Estimated by a model fitted to DFT

PaAs(100) (Fm-3m) on a Rh2P(110) (Fm-3m) substrate by ML-predicted r2SCAN+rVV10 → interfacial work of separation 2.71 J m-2
P6/mmm LaCu2(0001) on R-3c LaAlO3(01-12) by ML-predicted r2SCAN+rVV10 (remark: this method failed a lab check: work of separation) → interfacial work of separation 1.23 J m-2
CuAu3(100) (Pm-3m) on a Mo3B2(100) (P4/mbm) substrate by ML-predicted r2SCAN+rVV10 → interfacial work of separation 3.77 J m-2
AgMg(110) on top of V-terminated SrVO3(001) by ML-predicted r2SCAN+rVV10 (remark: this method has passed no lab check, and failed one on pairs that react) → interfacial work of separation 1.34 J m-2
TlBr(110) (Pm-3m) on a Ca2SnO4(101) (Pbam) substrate by ML-predicted r2SCAN+rVV10 → interfacial work of separation 0.72 J m-2
TiH2(101) (I4/mmm) on a TiN(100) (Fm-3m) substrate by ML-predicted r2SCAN+rVV10 → interfacial work of separation 1.45 J m-2
Fm-3m Ir(100) on Fm-3m NaCl(100) by ML-predicted r2SCAN+rVV10 (remark: this method failed a lab check: work of separation) → interfacial work of separation 0.6 J m-2
Nb6C5(110) (C2/m) on a Nb2B3(010) (Cmcm) substrate by ML-predicted r2SCAN+rVV10 → interfacial work of separation 3.51 J m-2
Y2C(10-14) (R-3m) on a La2O2Te(102) (I4/mmm) substrate by ML-predicted r2SCAN+rVV10 (remark: this method failed a lab check: work of separation) → interfacial work of separation 1.06 J m-2
Sc(0001) on top of Ta-terminated tungsten carbide-structured TaN(10−12) by ML-predicted r2SCAN+rVV10 (remark: this method has passed no lab check, and failed one on pairs that react) → interfacial work of separation 3.41 J m-2
Hf(10-10) (P63/mmc) on a LaRh(010) (Cmcm) substrate by ML-predicted r2SCAN+rVV10 → interfacial work of separation 2.6 J m-2
R-3m Sb(01-15) on Pm-3m TlCl(110) by ML-predicted r2SCAN+rVV10 (remark: this method failed a lab check: work of separation) → interfacial work of separation 0.27 J m-2